Estimated by a model fitted to DFT

polar orthorhombic HfO2, substitutional beryllium on the hafnium sublattice next to magnesium at a hafnium site by surrogate HSE06 → binding energy (positive if they attract) (Be_Hf(0) + Mg_Hf(-1) → Be_Hf–Mg_Hf(-1)) 1.56 eV
diamond cubic Si, complex of Zn replacing a Si atom and a N atom at an interstitial site by ML-predicted HSE06 → binding energy (positive if they attract) (between neutral defects) 1.73 eV
zinc-blende SiC, first-neighbour pair formed by Zn at a site normally held by C and a single Si vacancy by ML-HSE06 → energy gain upon Zn_C(+1) + v_Si(0) → Zn_C–v_Si(+1) 3.95 eV